Estimates, from a fitted model

# ML-estimated index n; ML-estimated rigidity modulus [gigapascals]; ML-estimated total thermal conductivity [W/mK]; ML-estimated volume per atom [Å³ per atom]
monoclinic PdSe2Br6 (C2/c) is 2.51 6.0 1.2 30.9
Dy3Ga5Te2Se2O20 is 1.88 30.8 1.4 14.05
potassium hexachlorotantalate(V) (KTaCl6) is 1.79 5.5 0.8 28.1
Ba0.872Ca0.983Sr0.1441Mg0.0029C2O6 is 1.65 29.0 1.5 13.17
CuTi0.94In0.06S2 is 3.32 35.7 1.4 16.99
MgGa4Se7 is 2.55 20.6 1.7 24.7
Cl2Ge is 2.04 9.1 1.6 26.0
KV3PdO9 is 2.15 22.3 2.2 14.62
CrTlF6 is 1.61 15.1 1.6 14.08
SrBF5 is 1.38 22.5 2.2 12.55
Mg6Zn3PtSi6O23 is 1.72 60 2.6 10.85
Cs2Mg2(SeO4)3 is 1.61 21.8 1.6 16.26
AgBSi3O8 is 1.63 46.8 1.9 11.93
LiCuCl3 is 1.78 9.1 1.2 20.1
LiAuC2N2 is 1.83 11.5 2.7 16.78
cubic Ba0.2Eu0.8O (Fm-3m) is 2.02 51 1.9 17.73
GdAl3Ca2O8 is 1.73 54 2.6 13.21
KH4SeIO4 is 1.64 8.0 0.9 14.98
ZrNb6Ni2Ag2O20 is 2.37 64 1.6 11.61
Na0.81Li0.19VO3 is 1.85 20.9 2.1 13.66
BBrCs4K2O4 is 1.69 9.6 0.62 25.9
SrZn5Sb4 is 4.06 16.8 1.6 25.2
Tl2IrCl6 is 1.92 8.0 0.70 26.0
BiPb2Cl2O3 is 2.36 20.0 0.9 20.1
RbGaGeO4 is 1.63 25.1 2.9 16.46
Re2Te4Pb3Cl30 is 2.09 6.2 0.58 28.7
LiNO2 (Imm2) is 1.53 14.9 2.5 11.02
KPbF3 is 1.58 13.5 1.1 19.56
K3Tm(BO3)2 is 1.62 28.3 1.8 14.33
RbFeSi3O8 is 1.60 28.5 2.8 14.94
Cs2MoH4O6 is 1.62 7.5 0.9 16.00
FBr is 1.87 6.0 1.3 21.9